These calculated values have been blurred a little, so none is exact

Compound	Symmetry	Case	Functional	Remark	Result
bixbyite In2O3	-	empty In lattice site adjacent to Zn on the In sublattice	approximate HSE06	the host may rearrange around Zn_In–v_In(0)	0/-1 thermodynamic level (from VBM) 2.17 eV
zinc-blende InP	-	Be on In's site next to Cd on In's site	approximate HSE06	the host may rearrange around Be_In–Cd_In(0)	0/-2 level relative to the VBM 0.69 eV
monoclinic ZrO2	-	one Hf atom in place of a host Zr atom immediately neighbouring a single Mg atom replacing Zr	approximate HSE06	the host may rearrange around Hf_Zr–Mg_Zr(+1)	+1/0 level relative to the VBM 0.9 eV
C	Fd-3m	single O atom replacing C in the first coordination shell of substitutional Ge on the C site	approximate HSE06	-	E(-1/-2) − E_VBM 4.79 eV
HfZrO4	Pc	Ti at a site normally held by Hf with N occupying one O site as its nearest neighbour, an ordered alloy	approximate HSE06	-	thermodynamic charge transition level (+1/-1) from the valence band 2.16 eV
cubic BN	-	B vacancy	approximate HSE06	-	position of the 0/-1 level above the VBM 2.51 eV
crystalline InGaZnO4, with Ga and Zn ordered in rows	-	N_O-Si_Ga pair	approximate HSE06	-	thermodynamic +1/0 level above the valence band 1.53 eV
silicon	-	one Zn atom in place of a host Si atom with Si at an interstitial site as its nearest neighbour	approximate HSE06	Zn_Si–Si_i(+1) has rearranged away from the named sites; Zn_Si–Si_i(0) has rearranged away from the named sites	ε(+1/0) referenced to the valence band edge 0.53 eV
wurtzite AlN	P63mc	complex of a Ca atom occupying an Al site and a missing N atom	approximate HSE06	at or just beyond a band edge in HSE06	ε(-2/-3) above the valence band maximum 6.1 eV
4H-SiC	-	substitutional C on the Si site adjacent to a single N interstitial	approximate HSE06	C_Si–N_i(+2) can rearrange into a lower defect; the host may rearrange around C_Si–N_i(+2); C_Si–N_i(+1) can rearrange into a lower defect; the host may rearrange around C_Si–N_i(+1); C_Si–N_i can rearrange into a lower defect	+2/+1 level, VBM-referenced 1.17 eV
α-Al2O3	R-3c	Zn replacing an Al atom	approximate HSE06	-	ε(+1/0) − E_V 0.37 eV
hexagonal La2O3	P-3m1	single O vacancy paired with a vacancy left by a missing O atom at nearest-neighbour distance	approximate HSE06	v_O–v_O(+4) may not be converged	ε(+4/+3) referenced to the valence band edge 3.51 eV
monoclinic HfO2	-	Ti_Hf substitution next to an extra, interstitial H atom	approximate HSE06	-	transition level above valence band (-2/-3) 5.2 eV
β-Ga2O3	-	Be on Ga's site next to Mg on Ga's site	approximate HSE06	the host may rearrange around Be_Ga–Mg_Ga(+1)	+1/0 charge-state transition energy above the VBM 0.8 eV
α-quartz SiO2	-	Zr_Si-Zr_Si complex	approximate HSE06	-	transition level above valence band (+1/0) 0.64 eV
2H-MoS2	P63/mmc	Cl_S-Cl_S complex	approximate HSE06	at or just beyond a band edge in HSE06	ε(0/-1) referenced to the valence band edge 1.42 eV
cubic Y2O3	-	F_O substitutional defect and an extra H atom between lattice sites on neighbouring sites	approximate HSE06	-	ε(-1/-2) above the valence band maximum 5.69 eV
bixbyite Sc2O3	-	interstitial H	approximate HSE06	-	ε(+1/-1) − E_V 3.68 eV
zinc-blende GaAs	-	B substituting for Ga with a single O atom replacing As as its nearest neighbour	approximate HSE06	-	ε(+1/-1) − E_V 1.32 eV
bulk 2H-WSe2	-	Mo_W-H_i pair	approximate HSE06	-	transition level above valence band (+1/0) 1.07 eV
2H-WS2	-	single S vacancy and the H interstitial on neighbouring sites	approximate HSE06	-	transition level above valence band (0/-1) 0.86 eV
wurtzite GaN	P63mc	complex of Mn at a Ga site and Sn replacing a Ga atom	approximate HSE06	-	+2/+1 ionization level above the VBM 0.48 eV
zinc-blende CdTe	-	complex of Na at a Cd site and the Te vacancy	approximate HSE06	-	+1/-1 thermodynamic level (from VBM) 1.59 eV
quartz-type GeO2	-	vacancy of Ge next to a vacancy of O	approximate HSE06	the host may rearrange around v_Ge–v_O(0); v_Ge–v_O(0) may not be converged; v_Ge–v_O can rearrange into a lower defect	E(+1/0) − E_VBM 1.95 eV
tetragonal SrTiO3	-	vacancy on the Sr sublattice immediately neighbouring a single Sr vacancy	approximate HSE06	sensitive to the host's soft mode; the perfect host can distort, which the reference lacks; the host may rearrange around v_Sr–v_Sr(0); the host may rearrange around v_Sr–v_Sr(-1)	position of the 0/-1 level above the VBM 1.05 eV
cuprite Cu2O	-	N_O-V_O pair	approximate HSE06	at or just beyond a band edge in HSE06	thermodynamic +1/0 level above the valence band -0.04 eV